Surrogate-model predictions

formula	method	remark	work of separation [J/m²]
film of ScRh3(100) (Pm-3m) on TmOI(001) (P4/nmm)	ML-r2SCAN+rVV10	this method failed a lab check: work of separation	1.18
film of TiSi2(001) (Fddd) on NbSe2(0001) (P63/mmc)	ML-r2SCAN+rVV10	-	1.24
film of Os(10-10) (P63/mmc) on SnO(001) (P4/nmm)	ML-r2SCAN+rVV10	this method failed a lab check: work of separation	1.92
Cmcm CrB(010) on I-42d CuInSe2(101)	ML-r2SCAN+rVV10	this method failed a lab check: work of separation	2.34
film of YPO4(100) (I41/amd) on Te(10-10) (P3121)	ML-r2SCAN+rVV10	-	0.34
Pb(111) on TiAl-ended Ti3AlC(001) (antiperovskite structure)	ML-r2SCAN+rVV10	this method has passed no lab check, and failed one on pairs that react	1.69
Zn(0001)–wolframite-type InTaO4(010) interface	ML-r2SCAN+rVV10	this method failed a lab check: a work of adhesion's change between two substrates	0.88
film of Pd2B(110) (Pnnm) on RuO2(100) (P42/mnm)	ML-r2SCAN+rVV10	-	1.35
Fd-3m ZrW2(110) on I-42d CuGaSe2(110)	ML-r2SCAN+rVV10	this method failed a lab check: work of separation	3.08
film of BaMg2As2(0001) (P-3m1) on GeO2(101) (P42/mnm)	ML-r2SCAN+rVV10	-	1.06
Cmce Ga(001) on P63/mmc Hf(10-10)	ML-r2SCAN+rVV10	-	3.09
film of ErMg(100) (Pm-3m) on Cr5B3(001) (I4/mcm)	ML-r2SCAN+rVV10	-	4.27
Pb(001)–aluminium diboride-type YB2(10−11) interface	ML-r2SCAN+rVV10	this method has passed no lab check, and failed one on pairs that react	1.43
P4/nmm NdOCl(001) on I4/mmm Ba3In2O6(001)	ML-r2SCAN+rVV10	-	0.56
F-43m GaP(110) on C2221 Y3TaO7(100)	ML-r2SCAN+rVV10	-	0.91
Co(0001)–rutile-type ZnF2(110) interface	ML-r2SCAN+rVV10	this method failed a lab check: a work of adhesion's change between two substrates	0.73